Values estimated by a neural network for possibly hypothetical materials (not first-principles results)

ML-RPBE gives the (20-21) surface plane of Ni6Al2B in P-6, no. 174 a RPBE adsorption energy of N of -0.32 eV.